compound & space group & case & method & remark & result \\
\hline
CsCl-type NdHg(100)/rutile CoF$_2$(101) & - & - & ML-r²SCAN+rVV10 with HSE06 band edges & this method failed a lab check; 4f levels left out & n-type Schottky barrier 2.05 eV \\
β-Al$_{0.75}$In$_{0.25}$GaO$_3$/β-(Al$_{0.75}$In$_{0.25}$)$_2$O$_3$ on a (001) β-Ga$_2$O$_3$ substrate & - & - & an ML model of a dielectric-dependent hybrid + spin-orbit coupling & this method failed a lab check & hole barrier from β-Al$_{0.75}$In$_{0.25}$GaO$_3$ into β-Al$_{1.5}$In$_{0.5}$O$_3$ 0.23 eV \\
SiAs$_4$Se$_8$ & P$\bar{4}$, #81 & V$_{Se}$ & ML-HSE06 & further charges may be stable & charge-state transition level (0/-) referenced to the VBM 1.49 eV \\
(01$\bar{1}$2) Al$_2$TaB$_6$ surface & R$\bar{3}$m, #166 & - & ML-r2SCAN & - & surface formation energy 2.01 J/m² \\
Ru$_2$B$_3$/Si(100) contact & - & - & ML-r²SCAN with HSE06 band edges & this method failed a lab check & n-type Schottky barrier 0.52 eV \\
AgCd$_2$InO$_4$ & Cm, #8 & - & ML-HSE06 with spin-orbit coupling where it matters, over all directions & - & conduction-band effective mass 0.209 m_0 \\
TiC/AlGaSb$_2$(110) contact & - & - & ML-r2SCAN & - & specific interface energy γ$_i$ 0.99 J/m² \\
1L-SnO/Ta(111) interface & - & - & ML-r²SCAN+rVV10 & - & work of adhesion W$_{adh}$ for rigid separation 2.27 J/m² \\